Estimates from a network trained on simulations for materials that may not exist (not simulated directly)

When PbBeBr4 (P4/mmm, no. 123) is calculated with ML-r²SCAN + SOC, the conduction-band spin-splitting coefficient α is 0.0000 eV Å.
When PbSb4O11 (R32, no. 155) is calculated with ML-r²SCAN + SOC, the conduction-band spin-splitting coefficient α is 0.0909 eV Å.